Surrogate-model predictions

estimated r2SCAN+rVV10 predicts that orthorhombic Ti3B4(001) grown on monoclinic TaSe3(001) has a work of separation per unit area of 2.15 J/m².
estimated r2SCAN+rVV10 gives orthorhombic Ru2Si(010) grown on D88 Ti5Si3(10-10) a work of separation per unit area of 5.11 J/m².
estimated r2SCAN+rVV10 gives rhombohedral PdCoO2(01-15) grown on orthorhombic GeS(100) (remark: this method failed a lab check: work of separation) a work of separation per unit area of 1.74 J/m².
estimated r2SCAN+rVV10 predicts that L21 Co2FeAl(110) grown on oP10-CrB4(101) has a work of separation per unit area of 4.03 J/m².
estimated r2SCAN+rVV10 predicts that Pnma CoB(001) on Fm-3m Cu(111) has a work of separation per unit area of 3.51 J/m².
estimated r2SCAN+rVV10 predicts that Pm-3m PrHg(110) on Pm-3n Nb3Au(100) has a work of separation per unit area of 2.65 J/m².
estimated r2SCAN+rVV10 gives trigonal MgCl2(0001) grown on zircon-type HfSiO4(101) a work of separation per unit area of 0.42 J/m².
estimated r2SCAN+rVV10 gives monoclinic CuAl(001) grown on trigonal CaCd2Sb2(0001) (remark: this method failed a lab check: work of separation) a work of separation per unit area of 1.57 J/m².
estimated r2SCAN+rVV10 predicts that hexagonal Ru(0001) grown on cubic ZrMo2(111) has a work of separation per unit area of 5.83 J/m².
estimated r2SCAN+rVV10 predicts that cubic LuRh2(111) grown on cubic Fe(111) has a work of separation per unit area of 3.6 J/m².
estimated r2SCAN+rVV10 gives P6222 TaGe2(0001) on Pnma BaCu2Se2(101) (remark: this method failed a lab check: work of separation) a work of separation per unit area of 1.52 J/m².
estimated r2SCAN+rVV10 predicts that tetragonal Ba2ZrO4(001) grown on trirutile MgTa2O6(100) has a work of separation per unit area of 0.48 J/m².